Estimates, from a fitted model

Columns: ML-estimated forbidden gap [eV]; ML-estimated thermal conductivity [W m⁻¹ K⁻¹]
Cs₂V₂WS₉, 1.32, 0.98
TlBiSeO, 0.60, 0.72
CuSeMo2O9, 2.25, 1.85
Mn₂AlSbSe₅, 1.39, 1.11
orthorhombic K₅GaO₄ (Pbca, No. 61), 3.62, 1.78
Sr₆Co₄ReO₁₄, 1.60, 2.19
rhombohedral TlLuS₂ (R-3m, No. 166), 1.96, 1.42
CsFe(SeO₃)₂, 2.68, 1.81